Estimates, from a fitted model

Here, Sm4C2S3O7 has an ML-estimated highest optical phonon frequency of 1369 wavenumbers.